At the ML model of a learned potential level, a-GeSrCaON (25.8 at.% Ge, 9.7 at.% Sr, 6.8 at.% Ca, 36.9 at.% O and 20.8 at.% N) shows a density of 4.07 g/cm³.
According to an ML model of a learned potential, a-Ga–Si–Te (8 at.% Ga, 13 at.% Si and 79 at.% Te) has a density of 5.06 g/cm³.
According to an ML model of a learned potential, amorphous Si37Ta35Y28 oxide has a density of 5.05 g/cm³.
At the ML model of a learned potential level, a-Ga–Si–As–Se (21 at.% Ga, 8 at.% Si, 11 at.% As and 60 at.% Se) shows a density of 4.17 g/cm³.
According to an ML model of a learned potential, amorphous Ge38As25Ga5Se32 has a density of 4.75 g/cm³.
At the ML model of a learned potential level, amorphous aluminum magnesium silicon oxide (Mg/(Al+Mg+Si) = 0.3, Si/(Al+Mg+Si) = 0.18) shows a density of 2.76 g/cm³.
According to an ML model of a learned potential, a-As–Sb–S (41 at.% As, 10 at.% Sb and 49 at.% S) has a density of 3.48 g/cm³.
At the ML model of a learned potential level, a-SiAlON (21.8 at.% Si, 17.8 at.% Al, 40.5 at.% O and 19.9 at.% N) shows a density of 2.76 g/cm³.